Surrogate-model predictions for real and hypothetical materials (not calculations)

With ML-r2SCAN+rVV10, we obtain for bilayer CaPS3 (remark: this method failed a lab check) a work of separation of 0.203 J/m².